Values estimated by a neural network

We ran ML-r²SCAN with HSE06 band edges on a film of nickel antimonide on gallium nitride (10-10) (remark: this method failed a lab check) and found that its n-type Schottky barrier height is 1.17 eV. When a film of diiron phosphide on gallium nitride (000-1) is calculated with ML-r²SCAN with HSE06 band edges (remark: this method failed a lab check), the n-type Schottky barrier height is 0.54 eV. We ran ML-r²SCAN with HSE06 band edges on a film of Rh2Si on aluminum nitride (0001) (remark: this method failed a lab check) and found that its n-type Schottky barrier height is 2.70 eV. We ran ML-r²SCAN with HSE06 band edges on a film of Gd5Si3 on aluminum nitride (10-10) (remark: this method failed a lab check; 4f levels left out) and found that its n-type Schottky barrier height is 2.38 eV. We ran ML-r²SCAN with HSE06 band edges on YNi3 on AlGaN2(0001) (remark: this method failed a lab check) and found that its n-type Schottky barrier height is 1.61 eV. We ran ML-r²SCAN with HSE06 band edges on Sc3Si5 on AlAs(110) (remark: this method failed a lab check) and found that its n-type Schottky barrier height is 0.72 eV. When a film of TiOs on gallium nitride (0001) is calculated with ML-r²SCAN with HSE06 band edges (remark: this method failed a lab check), the n-type Schottky barrier height is 0.33 eV. We ran ML-r²SCAN with HSE06 band edges on Zr on AlGaSb2(001) (remark: this method failed a lab check) and found that its n-type Schottky barrier height is 0.38 eV. We ran ML-r²SCAN with HSE06 band edges on a film of MoRh3 on AlGaAs2(110) (remark: this method failed a lab check) and found that its n-type Schottky barrier height is 0.83 eV. When a film of Ti2AlC on α-Ga2O3(0001) is calculated with ML-r²SCAN with HSE06 band edges (remark: this method failed a lab check), the n-type Schottky barrier height is -0.22 eV. We ran ML-r²SCAN with HSE06 band edges on a film of potassium on 4H-SiC(000-1) (remark: this method failed a lab check) and found that its n-type Schottky barrier height is 3.13 eV. When a film of yttrium dicarbide on zinc selenide (001) is calculated with ML-r²SCAN with HSE06 band edges (remark: this method failed a lab check), the n-type Schottky barrier height is 0.49 eV. We ran ML-r²SCAN with HSE06 band edges on CaAl2 on GaN(10-10) (remark: this method failed a lab check) and found that its n-type Schottky barrier height is 0.81 eV. When a film of dititanium nitride on aluminum nitride (000-1) is calculated with ML-r²SCAN with HSE06 band edges (remark: this method failed a lab check), the n-type Schottky barrier height is 2.04 eV. When a film of calcium on AlGaN2(10-10) is calculated with ML-r²SCAN with HSE06 band edges (remark: this method failed a lab check), the n-type Schottky barrier height is 1.99 eV. We ran ML-r²SCAN with HSE06 band edges on a film of hafnium carbide on gallium arsenide (110) (remark: this method failed a lab check) and found that its n-type Schottky barrier height is 0.44 eV. We ran ML-r²SCAN with HSE06 band edges on a film of ScNiGa2 on β-Ga2O3(-201) (remark: this method failed a lab check) and found that its n-type Schottky barrier height is -0.25 eV. We ran ML-r²SCAN with HSE06 band edges on a film of vanadium diboride on AlGaN2(000-1) (remark: this method failed a lab check) and found that its n-type Schottky barrier height is 1.65 eV. We ran ML-r²SCAN with HSE06 band edges on a film of ZrMo2 on silicon(110) (remark: this method failed a lab check) and found that its n-type Schottky barrier height is 0.35 eV. We ran ML-r²SCAN with HSE06 band edges on a film of trinickel boride on diamond(111) (remark: this method failed a lab check) and found that its n-type Schottky barrier height is 4.35 eV. We ran ML-r²SCAN with HSE06 band edges on a film of VNi2Ga on N-terminated diamond(110) (remark: this method failed a lab check) and found that its n-type Schottky barrier height is 2.44 eV. We ran ML-r²SCAN with HSE06 band edges on a film of Pt2Sn3 on 3C-SiC(100) (remark: this method failed a lab check) and found that its n-type Schottky barrier height is 0.70 eV. When a film of nitinol on 3C-SiC(100) is calculated with ML-r²SCAN with HSE06 band edges (remark: this method failed a lab check), the n-type Schottky barrier height is 0.35 eV. When a film of TiAl2 on N-terminated diamond(100) is calculated with ML-r²SCAN with HSE06 band edges (remark: this method failed a lab check), the n-type Schottky barrier height is 3.30 eV. We ran ML-r²SCAN with HSE06 band edges on TiB on AlGaN2(000-1) (remark: this method failed a lab check) and found that its n-type Schottky barrier height is 0.97 eV. When a film of ScIr on gallium nitride (10-10) is calculated with ML-r²SCAN with HSE06 band edges (remark: this method failed a lab check), the n-type Schottky barrier height is 0.65 eV. When a film of MoNi3 on N-terminated diamond(100) is calculated with ML-r²SCAN with HSE06 band edges (remark: this method failed a lab check), the n-type Schottky barrier height is 3.29 eV. We ran ML-r²SCAN with HSE06 band edges on a film of Pt3Te4 on 4H-SiC(0001) (remark: this method failed a lab check) and found that its n-type Schottky barrier height is 1.14 eV. When a film of MoRh3 on 6H-SiC(000-1) is calculated with ML-r²SCAN with HSE06 band edges (remark: this method failed a lab check), the n-type Schottky barrier height is 1.05 eV. When a film of yttrium dicarbide on silicon(110), with segregated In is calculated with ML-r²SCAN with HSE06 band edges (remark: this method failed a lab check), the n-type Schottky barrier height is 0.54 eV. When a film of nickel monoaluminide on 4H-SiC(000-1) is calculated with ML-r²SCAN with HSE06 band edges (remark: this method failed a lab check), the n-type Schottky barrier height is 1.49 eV. We ran ML-r²SCAN with HSE06 band edges on a film of chromium diphosphide on aluminum antimonide (001) (remark: this method failed a lab check) and found that its n-type Schottky barrier height is 0.99 eV.